| compound | symmetry | system | theory | remark | result |
|---|---|---|---|---|---|
| Cu5MgGe2O8 | #12 | - | ML-HSE06 hybrid DFT | - | estimated band gap 2.05 eV |
| BaLa2Mg | #99 | - | ML-r2SCAN meta-GGA | - | estimated band gap 0.00 eV |
| KPrSnTeS2 | #156 | (01-13) surface plane | ML-r2SCAN+rVV10 | - | surface energy 0.48 J/m2 |
| YPdF6 | P-1 | - | ML-GW (G0W0@r2SCAN) | - | estimated band gap 3.87 eV |
| Y3Sc3Cr20P10Rh4 | #12 | - | ML-r2SCAN meta-GGA | - | phonon-limited resistivity at 300 K 143 μΩ cm |
| CaPd2Cu | #139 | - | ML-r2SCAN meta-GGA | - | formation energy -0.35 eV/atom |
| Sn2HgGeS4 | #7 | (010) surface plane | ML-r2SCAN+rVV10 | - | ionization energy 5.36 eV |
| BO(OH) | #36 | - | ML-r2SCAN and r2SCAN+rVV10 | - | static dielectric constant 5.47 |
| La | P63/mmc | dilute Nb solute | ML-r2SCAN meta-GGA | - | heat of solution from its element 1.23 eV |
| Mg2Si2As3P | #5 | - | ML-r2SCAN meta-GGA | without LO-TO splitting | highest zone-center phonon frequency 440 cm-1 |
| Hg5MgSc5RhO13 | #194 | - | ML-r2SCAN+U | - | bulk modulus 131 GPa |
| Ti2Nb3Cr4Si12O6 | #25 | - | ML-r2SCAN+rVV10 | - | plasma frequency 1.90 eV |